compound  symmetry  system  method  remark  result
Cs2Ni3S4  P63/mmc, hexagonal  H in an interstitial position (H_i)  ML-HSE06  further charges may be stable  ε(−/0) − Ev 1.8 eV
CaSc2O6  P-31m, trigonal  (0001)-oriented surface  ML-r²SCAN  -  ionization energy 5.4 eV
Y3CrO6  R-3, rhombohedral  -  ML-HSE06  -  electronic contribution to the dielectric constant 3.8
Li2HgSnTe4  P-1, triclinic  -  ML-r2SCAN+rVV10  -  conduction-band effective mass 0.4 m_0
Ga3CuHg4O10  P-1, triclinic  -  ML-HSE06 with spin-orbit coupling where it matters, over all directions  -  conduction-band effective mass 2.3 m_0
ZnTe(001) covered by TiZn3  -  -  ML-r2SCAN with HSE06 band edges  this method failed a lab check  n-type Schottky barrier 1.2 eV
amorphous Si0.91B0.09O1.212N0.495  -  -  ML-r2SCAN+rVV10  a learned potential made the glass  ρ 2.4 g/cc
ScTi4N3  P63/mmc, hexagonal  -  ML-r²SCAN  -  shear modulus μ 131 GPa
In2WN2  P-3m1, trigonal  (10-10)-oriented surface  ML-r²SCAN  -  surface energy σ 0.6 J/m²
Fe3Se4S2  Pm, monoclinic  (100)-oriented surface  ML-r2SCAN+rVV10  -  ionization energy 5.2 eV
BaBi15V12O48  P1, triclinic  -  ML-r²SCAN  -  conduction-band effective mass 6 m_0
TaNiSi  Pnma, orthorhombic  (001)-oriented surface  ML-r²SCAN  -  WF 4.5 eV
a-SiO2/a-HfO2 (oxide layer: 75% Ac + 25% Ta)  -  -  ML-r²SCAN  a learned potential made the glass; this method failed a lab check; the HfO2 is largely crystalline  threshold voltage shift -0.50 V
TlPb6BiNiSi6O21  R-3, rhombohedral  -  ML-HSE06  -  estimated band gap Eg 3.8 eV
Cd2N2S  I-4m2, tetragonal  -  ML-r2SCANh  -  ε(0) 10
a-SiO2/a-HfO2 (oxide layer: 75% Yb + 25% Ta)  -  -  ML-r²SCAN  a learned potential made the glass; this method failed a lab check; the HfO2 is largely crystalline  threshold voltage shift -0.17 V
AgRh3  Pmmn, orthorhombic  (010)-oriented surface  ML-r²SCAN  -  ΔE_ads(CO) at the r²SCAN level -1.9 eV
Ga2SiB2  Pnma, orthorhombic  -  ML-HSE06  -  estimated band gap Eg 0.1 eV
P6222 CrSi2(10-10) covered by P4/nmm BiOI(001)  -  -  ML-r2SCAN+rVV10  this method failed a lab check  work of separation 0.8 J/m²
Si1−xGex (x = 0.46875)/InxGa1−xAs (x = 0.1875) interface on Si0.25Ge0.75(001)  -  -  ML-HSE06+SOC  this method failed a lab check  barrier height for electrons going from Si0.53125Ge0.46875 to In0.1875Ga0.8125As 0.1 eV
amorphous Al0.58Si0.42O0.946N0.509  -  -  an ML model of a learned potential  -  ρ 2.8 g/cc
Sc2CoRh3W9O36  P-1, triclinic  -  ML-r²SCAN  -  conduction-band effective mass 4 m_0
CoAl(110)/CeO2(110) interface  -  -  ML-r2SCAN+rVV10 with HSE06 band edges  -  n-type Schottky barrier 0.7 eV
Te8FeZn2  C2/m, monoclinic  -  ML-r²SCAN  -  bare plasma frequency ωpl 2.0 eV